Learned estimates of DFT results for possibly hypothetical materials (not first-principles results).

[ML-DFT-r2SCAN] (1 1 0)-oriented RhScB surface [Cmcm, no. 63]: E_vac − E_F = 3.1 eV
[ML-DFT-r2SCAN] SrPd5Sb3 [Cmcm], (010) surface: surface energy = 0.9 J m-2
[ML-DFT-r2SCAN] a-SiO2/a-HfO2 (oxide layer: 75% Ti + 25% Bi) (remark: a learned potential made the glass; this method failed a lab check; the HfO2 is largely crystalline): ΔVt = -0.26 V
[ML-r²SCAN+U+rVV10] HfSnF6 [C2, no. 5]: E_form = -3.4 eV/atom
[ML-DFT-r2SCAN] (0 1 0)-oriented Ag2Mn surface [Pnma, no. 62]: surface energy = 1.2 J m-2
[ML-DFT-HSE06] BeK4P2 [R-3m, no. 166]: high-frequency relative permittivity = 4.0
[ML-DFT-r2SCAN] amorphous HfSiO4 with an IrSc metal gate, with 7 interfacial O atoms per nm² (remark: a learned potential made the glass; this method failed a lab check): effective work function (EWF) = 4.3 eV
[ML-r²SCAN+D4] AgCsI2 [Cmc2_1, no. 36]: ε(0) = 7
[ML-DFT-r2SCAN] Y4Si6B2Ir [Pm]: plasma frequency = 3.2 eV
[ML-r²SCAN with HSE06 band edges] AlGaN2(000-1) covered by RhTe (remark: this method failed a lab check): n-type Schottky barrier height = 2.8 eV
[ML-DFT-HSE06] Al19Ga15S66 glass (at.%) (remark: a learned potential made the glass): estimated E_g excluding tail states = 3.1 eV
[ML-r²SCAN with HSE06 band edges] In2AsP(001) covered by Ni3Si (remark: this method failed a lab check): n-type Schottky barrier height = 0.0 eV
[ML-r²SCAN+rVV10] (0 0 1)-oriented Au4PtCdZn2 surface [P2_1/m, no. 11]: surface energy = 1.1 J m-2
[ML-rev-vdW-DF2] Zn2P2S7 [C2, no. 5]: E_form = -0.4 eV/atom
[ML-r²SCAN+rVV10] La2O3–Al2O3 glass (51 mol% La2O3, 49 mol% Al2O3) (remark: a learned potential made the glass): E = 92 GPa
[ML-HSE06 + spin-orbit coupling] Hg0.4375Mg0.5625Te/Hg0.5Cd0.5Te interface, strained to AlSb (001) (remark: this method failed a lab check): conduction band lineup (Hg0.5Cd0.5Te measured from Hg0.4375Mg0.5625Te) = -0.5 eV